VCl2 (space group C2/m) by ML-r2SCAN+U+rVV10 → Debye temperature from the first moment of the phonon density of states 390 K